All results below come from a machine-learned surrogate that estimates what the named method would give; none is a calculation or measurement. Some random noise has been added.

What does ML-r2SCAN+rVV10 give for the work of separation (relaxed separated slabs minus the joined interface, per unit area, with the impurity on its preferred side) of an interface holding 9.0e14 atoms/cm² of Cl between Au(111) and rhombohedral trifluoride-type AlF3(01-12) (remark: this method failed a lab check: a work of adhesion's change between two substrates)? 0.3 J/m².
What does ML-HSE06 give for the defect-defect binding energy of a defect pair in Ge with the Ta_Ge substitutional defect next to N occupying one Ge site (remark: all defects neutral)? 2.5 eV.
Our ML-HSE06 estimate of the interstitial trapping energy (energy before capture minus energy after, neutral charge states throughout) for one F atom in an interstitial position added to a dopant-vacancy complex of composition BV in silicon is about 2.9 eV.
Within the ML-r2SCAN approximation, the relaxed separation energy per unit area for an interface holding S at 5.7 atoms per nm² between Sn(100) and W-ended tungsten carbide-type WC(0001) (remark: not checked against measurements) takes the value about 0.6 J/m².
System: the V_Si defect in hafnon, HfSiO4 after capturing an extra Ag atom between lattice sites; functional: ML-HSE06; pair binding energy (neutral charge states, negative if unbound): about 8.41 eV.
Note that the ML-r2SCAN+rVV10 relaxed separation work (lower of the values for leaving the impurity on the film or on the substrate) for a film of Ni(111) on ZrO2(001) (tetragonal zirconia structure) with F at 2/3 monolayer coverage at the interface (remark: this method failed a lab check: a work of adhesion's change between two substrates) is 0.75 J/m2.
